amorphous FePbB (atomic ratio Fe:Pb:B = 68:7:25)
functional: ML-r²SCAN
remark: a learned potential made the glass
average nearest-neighbor bond length: 2.49 Å

amorphous Si32.9Mg9.8O20.6N36.7
functional: ML-r²SCAN+rVV10
remark: a learned potential made the glass
average nearest-neighbor bond length: 1.81 Å